Surrogate-model predictions

Q: What does ML-predicted r²SCAN+rVV10 give for SrMoO$_4$(101) [I4$_1$/a] covered by CuI(10$\bar{1}$0) [P6$_3$mc]?
A: The interfacial work of separation is 0.22 J m⁻².

Task: estimate the ML-predicted r²SCAN+rVV10 result for KI(100) [Fm$\bar{3}$m] covered by Na$_2$Te(110) [Fm$\bar{3}$m].
Answer: interfacial work of separation 0.33 J m⁻²

Q: What does ML-predicted r²SCAN+rVV10 give for AlAs(100) [F$\bar{4}$3m] covered by Cs$_2$Se$_3$(010) [Cmc2$_1$]?
A: The interfacial work of separation is 0.69 J m⁻².

Task: estimate the ML-predicted r²SCAN+rVV10 result for P6/mmm NbAu2(10-10) on F-43m GaSb(110) (remark: this method failed a lab check: work of separation).
Answer: interfacial work of separation 2.31 J m⁻²

Q: What does ML-predicted r²SCAN+rVV10 give for Im-3m Fe(100) on P4/nmm LaOF(100) (remark: this method failed a lab check: work of separation)?
A: The interfacial work of separation is 0.75 J m⁻².

Task: estimate the ML-predicted r²SCAN+rVV10 result for Fm-3m Pd(100) on R-3m Pt2Te3(0001).
Answer: interfacial work of separation 2.07 J m⁻²

Task: estimate the ML-predicted r²SCAN+rVV10 result for Pm-3m TmTl(110) on F-43m CdTe(110) (remark: this method failed a lab check: work of separation).
Answer: interfacial work of separation 1.16 J m⁻²

Task: estimate the ML-predicted r²SCAN+rVV10 result for LuMg(110) [Pm$\bar{3}$m] covered by Ni$_3$C(11$\bar{2}$3) [R$\bar{3}$c].
Answer: interfacial work of separation 4.04 J m⁻²

Q: What does ML-predicted r²SCAN+rVV10 give for SrTiO$_3$(100) [Pm$\bar{3}$m] covered by FeSn(0001) [P6/mmm] (remark: this method failed a lab check: work of separation)?
A: The interfacial work of separation is 1.49 J m⁻².

Task: estimate the ML-predicted r²SCAN+rVV10 result for BaSrTi$_2$O$_6$(100) [I4mm] [perovskite (110)] covered by InI(111) [Cmcm].
Answer: interfacial work of separation 0.62 J m⁻²

Task: estimate the ML-predicted r²SCAN+rVV10 result for Mg(0001) [P6$_3$/mmc] covered by Nb$_3$B$_2$(100) [P4/mbm].
Answer: interfacial work of separation 2.35 J m⁻²

Task: estimate the ML-predicted r²SCAN+rVV10 result for Cmcm YSi(010) on P-3m1 Ge2Sb2Te5(0001) (remark: this method failed a lab check: work of separation).
Answer: interfacial work of separation 1.47 J m⁻²

Q: What does ML-predicted r²SCAN+rVV10 give for BaTiO$_3$(100) [Amm2] covered by CuInSe$_2$(101) [I$\bar{4}$2d]?
A: The interfacial work of separation is 0.46 J m⁻².

Q: What does ML-predicted r²SCAN+rVV10 give for ScNiSb(110) [F$\bar{4}$3m] covered by MoP(10$\bar{1}$0) [P$\bar{6}$m2] (remark: this method failed a lab check: work of separation)?
A: The interfacial work of separation is 2.18 J m⁻².

Task: estimate the ML-predicted r²SCAN+rVV10 result for NbRh$_3$(110) [Pm$\bar{3}$m] covered by Fe$_4$N(100) [Pm$\bar{3}$m].
Answer: interfacial work of separation 4.58 J m⁻²

Q: What does ML-predicted r²SCAN+rVV10 give for InGaO$_3$(0001) [P6$_3$/mmc] covered by As(0001) [R$\bar{3}$m] (remark: this method failed a lab check: work of separation)?
A: The interfacial work of separation is 0.36 J m⁻².

Task: estimate the ML-predicted r²SCAN+rVV10 result for YCuS$_2$(001) [Pnma] covered by TiB$_2$(0001) [P6/mmm] (remark: this method failed a lab check: work of separation).
Answer: interfacial work of separation 2.59 J m⁻²

Task: estimate the ML-predicted r²SCAN+rVV10 result for HfO$_2$(100) [P4$_2$/nmc] covered by PtCoO$_2$(01$\bar{1}$2) [R$\bar{3}$m] (remark: this method failed a lab check: work of separation).
Answer: interfacial work of separation 1.48 J m⁻²

Q: What does ML-predicted r²SCAN+rVV10 give for ScSe(100) [Fm$\bar{3}$m] covered by NbB$_2$(0001) [P6/mmm]?
A: The interfacial work of separation is 2.82 J m⁻².

Q: What does ML-predicted r²SCAN+rVV10 give for Fm-3m Ar(110) on I-4 Cu2ZnSnS4(100)?
A: The interfacial work of separation is 0.15 J m⁻².

Q: What does ML-predicted r²SCAN+rVV10 give for Ta$_5$N$_6$(0001) [P6$_3$/mcm] covered by Cu$_3$Ge(100) [Pmmn]?
A: The interfacial work of separation is 2.51 J m⁻².

Q: What does ML-predicted r²SCAN+rVV10 give for Pa(110) [I4/mmm] covered by Ru$_2$B$_3$(10$\bar{1}$2) [P6$_3$/mmc]?
A: The interfacial work of separation is 5.03 J m⁻².

Q: What does ML-predicted r²SCAN+rVV10 give for NbRu(111) [P4/mmm] covered by Cr(100) [Im$\bar{3}$m]?
A: The interfacial work of separation is 4.03 J m⁻².

Q: What does ML-predicted r²SCAN+rVV10 give for Fm-3m AcH2(110) on Fm-3m YSe(100)?
A: The interfacial work of separation is 1.18 J m⁻².

Task: estimate the ML-predicted r²SCAN+rVV10 result for NaF(100) [Fm$\bar{3}$m] covered by MgAu(111) [Pm$\bar{3}$m] (remark: this method failed a lab check: work of separation).
Answer: interfacial work of separation 0.55 J m⁻²

Task: estimate the ML-predicted r²SCAN+rVV10 result for ZnSnAs$_2$(110) [I$\bar{4}$2d] covered by Mn$_2$Au(001) [I4/mmm] (remark: this method failed a lab check: work of separation).
Answer: interfacial work of separation 2.13 J m⁻²

Task: estimate the ML-predicted r²SCAN+rVV10 result for Cd(0001) on NaTaO$_3$(001) (remark: this method failed a lab check: a work of adhesion's change between two substrates).
Answer: interfacial work of separation 0.45 J m⁻²

Task: estimate the ML-predicted r²SCAN+rVV10 result for PdAs$_2$(100) [Pa$\bar{3}$] covered by CuAl$_2$(211) [I4/mcm].
Answer: interfacial work of separation 1.86 J m⁻²

Q: What does ML-predicted r²SCAN+rVV10 give for P4/nmm TaMoN(001) on R-3m RbLaS2(10-14) (remark: this method failed a lab check: work of separation)?
A: The interfacial work of separation is 0.91 J m⁻².

Q: What does ML-predicted r²SCAN+rVV10 give for MnPt(110) [P4/mmm] covered by LuRh$_2$(110) [Fd$\bar{3}$m]?
A: The interfacial work of separation is 3.77 J m⁻².

Q: What does ML-predicted r²SCAN+rVV10 give for Pm-3m HoTl(111) on I4/mmm MoSi2(110)?
A: The interfacial work of separation is 2.55 J m⁻².

Q: What does ML-predicted r²SCAN+rVV10 give for Pm-3m TmMg(110) on R-3m RbLuO2(10-14) (remark: this method failed a lab check: work of separation)?
A: The interfacial work of separation is 1.15 J m⁻².